# A fitted model's guesses for materials that may not exist

We ran ML-r2SCAN+rVV10 on non-crystalline Te35As33Se32 (remark: a learned potential made the glass) and found that its E is 16.9 GPa.
We ran ML-r2SCAN+rVV10 on non-crystalline Hf0.79Al0.21O0.95N0.63 (remark: a learned potential made the glass) and found that its E is 166 GPa.
When non-crystalline Te53In31Se9Si7 is calculated with ML-r2SCAN+rVV10 (remark: a learned potential made the glass), the E is 24.5 GPa.
When non-crystalline Fe60B29Si11 is calculated with ML-DFT-r2SCAN (remark: a learned potential made the glass; the modulus is about 15% above a fully relaxed glass's), the E is 204 GPa.
We ran ML-r2SCAN+rVV10 on amorphous Nb82Mo18 oxide (remark: a learned potential made the glass) and found that its E is 58 GPa.
We ran ML-r2SCAN+rVV10 on amorphous Hf54Al46 oxynitride with 81% N (remark: a learned potential made the glass) and found that its E is 182 GPa.
We ran ML-r2SCAN+rVV10 on non-crystalline ZrO2-Y2O3-La2O3-HfO2 (molar ratio 67.1:12.2:9.8:11) (remark: a learned potential made the glass) and found that its E is 123 GPa.
When non-crystalline C70Te30 (mass density 1.996 g cm⁻³) is calculated with ML-r2SCAN+rVV10 (remark: a learned potential made the glass), the E is 77 GPa.
When non-crystalline ZrO2-HfO2-Y2O3-Lu2O3 (molar ratio 81.5:12.7:4.2:1.6) is calculated with ML-r2SCAN+rVV10 (remark: a learned potential made the glass), the E is 139 GPa.
When a-W58Si32Cu10 is calculated with ML-DFT-r2SCAN (remark: a learned potential made the glass; the modulus is about 15% above a fully relaxed glass's), the E is 212 GPa.
When non-crystalline Si0.6B0.24Zr0.16O0.75N0.75 is calculated with ML-r2SCAN+rVV10 (remark: a learned potential made the glass), the E is 127 GPa.
We ran ML-r2SCAN+rVV10 on non-crystalline Y0.56Zr0.44O1.52N0.13 (remark: a learned potential made the glass) and found that its E is 123 GPa.
We ran ML-r2SCAN+rVV10 on amorphous Sb65Si15Te13Se7 (remark: a learned potential made the glass) and found that its E is 30.5 GPa.
When non-crystalline Te48Ge36Sb13As3 is calculated with ML-r2SCAN+rVV10 (remark: a learned potential made the glass), the E is 27.3 GPa.
We ran ML-r2SCAN+rVV10 on non-crystalline C44H13Si43 (mass density 2.365 g cm⁻³) (remark: a learned potential made the glass) and found that its E is 194 GPa.
We ran ML-r2SCAN+rVV10 on non-crystalline Cu86H14 (mass density 1.967 g cm⁻³) (remark: a learned potential made the glass) and found that its E is 92 GPa.
We ran ML-r2SCAN+rVV10 on amorphous Zr56Ge29La15 oxide (remark: a learned potential made the glass) and found that its E is 107 GPa.
When non-crystalline Se49Sn26Ge25 is calculated with ML-r2SCAN+rVV10 (remark: a learned potential made the glass), the E is 27.7 GPa.
We ran ML-r2SCAN+rVV10 on non-crystalline Te63Si21Ga12As4 (remark: a learned potential made the glass) and found that its E is 20.0 GPa.
We ran ML-r2SCAN+rVV10 on non-crystalline SiO2-Bi2O3 (molar ratio 85.1:14.9) (remark: a learned potential made the glass) and found that its E is 56 GPa.
We ran ML-r2SCAN+rVV10 on non-crystalline C81Na15N4 (mass density 3.176 g cm⁻³) (remark: a learned potential made the glass) and found that its E is 512 GPa.
When non-crystalline In2O3-SnO2-Ga2O3 (35.1 mol% In2O3 and 14.2 mol% Ga2O3, balance SnO2) is calculated with ML-r2SCAN+rVV10 (remark: a learned potential made the glass), the E is 117 GPa.
We ran ML-r2SCAN+rVV10 on amorphous Nb88Fe12 oxide (remark: a learned potential made the glass) and found that its E is 66 GPa.
We ran ML-r2SCAN+rVV10 on non-crystalline Si0.75Ba0.25O0.75N0.67 (remark: a learned potential made the glass) and found that its E is 92 GPa.